K2CaCdSb2 (P-4m2, No. 115) | ML-r2SCAN+rVV10 | splitting of the top two valence bands 0.001 eV
TeAu2Cu (I4/mmm, No. 139) | ML-r2SCAN meta-GGA | imaginary dielectric function ε2 (interband only) at 2 eV 20.9
Hf3W12MoN24 (P63/mcm) | ML-r2SCAN meta-GGA | crystal binding energy relative to isolated atoms 6.63 eV/atom
Tl3ScPu2Te6 (C2/m, No. 12) | ML-HSE06 hybrid DFT | estimated minimum direct band gap 1.39 eV
Sc2ZnSnO6 (P21/c) | ML-r2SCAN meta-GGA | crystal binding energy relative to isolated atoms 5.71 eV/atom
Hf3Mg4PbO12 (I4/mcm, No. 140) | ML-r2SCAN shifted to the HSE06 gap | estimated absorption onset relative to the band gap 0.288 eV
Ba4Sn3Ge3Au12 (P4/mmm) | ML-r2SCAN meta-GGA | reflectance at the local minimum of the reflection spectrum 47.2 %
NbGaCu8H5 (I4/mmm, No. 139) | ML-r2SCAN meta-GGA | CIELAB lightness L* 79.6
KSn3Hg9S6Cl20 (Immm, No. 71) | ML-r2SCAN+rVV10 shifted to the HSE06 gap | RI at 589 nm 2.15
Li8PdO6 (R-3, No. 148) | ML-r2SCAN meta-GGA | hole DOS effective mass 6.6 m_e
Sr2Rh7O18 (P-1) | ML-r2SCAN meta-GGA | elastic constant C44 64.4 GPa
Sc3Ga3Si6Pd4Rh2 (P-62m) | ML-r2SCAN meta-GGA | largest intraband plasma frequency 4.27 eV
hexagonal MoC(10-10) on tetragonal ZnF2(101) | ML-r2SCAN+rVV10 with HSE06 band edges (remark: this method failed a lab check) | Schottky barrier height for holes 3.84 eV
CaSiF6 (P-31c, No. 163) | ML-r2SCAN meta-GGA | elastic constant C44 32.0 GPa
C10H6VS4Te4 (I41/amd, No. 141) | ML-r2SCAN+rVV10 | vibrational free energy at 100 K 142.6 meV atom⁻¹
YZn–Ga2AsP(001) interface | ML-r2SCAN with HSE06 band edges (remark: this method failed a lab check) | Schottky barrier height for holes 1.10 eV